| Crystal | Symmetry | Theory | Result |
|---|---|---|---|
| NiGa$_2$(SeO$_3$)$_4$ | P2$_1$/c | ML-r2SCAN+rVV10 | energy difference from the first conduction band to the next with the same spin 0.01 eV |
| Hf$_3$NiPd$_2$Al$_3$ | P-62m | ML-r2SCAN | ρ × λ (worst axis) 161 ×10⁻¹⁶ Ω m² |
| RbCa23Zr3TaO32 | Cm | ML-HSE06 | predicted lowest direct bandgap 5.44 eV |
| Nd$_2$SnP$_3$O$_{12}$ | Fdd2 | ML-r2SCAN shifted to the HSE06 gap | long-wavelength Δn 0.057 |